Neural-network predictions for materials that may not exist (not first-principles results).

Cr$_{3}$Ga$_{4}$O$_{12}$Y [R32] by ML-r2SCAN+U -> hole effective mass in the ab plane 7.9 mₑ
diarsenic pentoxide (As$_{2}$O$_{5}$) [P4$_{1}$2$_{1}$2] by ML-r2SCAN meta-GGA -> hole effective mass in the ab plane 5.8 mₑ